A fitted model's guesses for known or invented materials

With ML-r2SCAN, we obtain for orthorhombic LaGaOSe2 (Pca21) a mean electron effective mass of 0.82 m_e.
Calculations on triclinic N12H23PbSe (P-1) with ML-r2SCAN+rVV10 yield a mean electron effective mass of 1.23 m_e.
With ML-r2SCAN+rVV10, we obtain for GaScO2Br2 (P-3m1) a mean electron effective mass of 0.92 m_e.
With ML-r2SCAN, we obtain for monoclinic Ac3BeAl2H17 (P2/m) a mean electron effective mass of 0.80 m_e.
Calculations on orthorhombic Nb2O2(MoO4)3 (Pna21) with ML-r2SCAN yield a mean electron effective mass of 0.88 m_e.
With ML-r2SCAN+rVV10, we obtain for orthorhombic RbAuNpS3 (Cmcm) a mean electron effective mass of 4.3 m_e.
Calculations on monoclinic CdSeF (C2/m) with ML-r2SCAN+rVV10 yield a mean electron effective mass of 0.40 m_e.
With ML-r2SCAN, we obtain for tetragonal Ba3Ca2P2O5 (I-4) a mean electron effective mass of 1.03 m_e.
With ML-r2SCAN+rVV10, we obtain for monoclinic C9H11N3O2Se (Cc) a mean electron effective mass of 6.0 m_e.
Calculations on DyGaO3 (Pnma) with ML-r2SCAN+U yield a mean electron effective mass of 0.40 m_e.
Calculations on KPdInF6 (P42nm) with ML-r2SCAN yield a mean electron effective mass of 29 m_e.
Calculations on monoclinic Rb2HgNpBr8 (P2/m) with ML-r2SCAN+rVV10 yield a mean electron effective mass of 17.3 m_e.
Calculations on Na2K3AuO4 (C2/m) with ML-r2SCAN yield a mean electron effective mass of 1.38 m_e.
With ML-r2SCAN+rVV10, we obtain for C2H5NS (P21/c) a mean electron effective mass of 2.21 m_e.
Calculations on orthorhombic LiAgPdO4 (Imma) with ML-r2SCAN+U yield a mean electron effective mass of 1.63 m_e.
Calculations on monoclinic K3GaP2 (P21/c) with ML-r2SCAN+rVV10 yield a mean electron effective mass of 0.31 m_e.
Calculations on triclinic C3H9IN6O (P-1) with ML-r2SCAN+rVV10 yield a mean electron effective mass of 6.2 m_e.
With ML-r2SCAN+rVV10, without spin-orbit coupling, over all directions, we obtain for NaSrAgPb2Cl8 (P1) a mean electron effective mass of 1.22 m_e.
With ML-r2SCAN+rVV10, we obtain for monoclinic VOCl3 (Cm) a mean electron effective mass of 11.1 m_e.
With ML-r2SCAN+rVV10, we obtain for trigonal Tl6SeTe2 (P31m) a mean electron effective mass of 0.37 m_e.
Calculations on tetragonal Ag2NiGeO4 (I-4) with ML-HSE06 with spin-orbit coupling where it matters, over all directions yield a mean electron effective mass of 0.33 m_e.
Calculations on Cs4PaU3O12 (Im-3m) with ML-r2SCAN+rVV10 yield a mean electron effective mass of 5.2 m_e.
With ML-r2SCAN, we obtain for rhombohedral Bi4Ge3Se6S6 (R3c) a mean electron effective mass of 0.68 m_e.
Calculations on C16H24CoKO10 (R3) with ML-r2SCAN+rVV10 yield a mean electron effective mass of 25.9 m_e.
Calculations on monoclinic LiLu4BTe3O17 (P21) with ML-r2SCAN yield a mean electron effective mass of 0.60 m_e.
Calculations on trigonal Ba3ZnSb2O9 (P-3m1) with ML-r2SCAN yield a mean electron effective mass of 0.203 m_e.
Calculations on monoclinic Y4Zr2Sc2O13 (C2/m) with ML-r2SCAN yield a mean electron effective mass of 1.15 m_e.
Calculations on monoclinic Rb5MgHgICl6 (C2/m) with ML-r2SCAN+rVV10 yield a mean electron effective mass of 1.20 m_e.
With ML-r2SCAN+rVV10, we obtain for monoclinic RbIn3Br8 (C2/m) a mean electron effective mass of 1.12 m_e.
Calculations on monoclinic CaIn2(NH2)8 (Pc) with ML-r2SCAN+rVV10 yield a mean electron effective mass of 0.47 m_e.
With ML-r2SCAN, we obtain for orthorhombic KTa3O6(SeO3)2 (P212121) a mean electron effective mass of 2.23 m_e.
Calculations on K2LiAgF6 (Fm-3m) with ML-r2SCAN yield a mean electron effective mass of 3.6 m_e.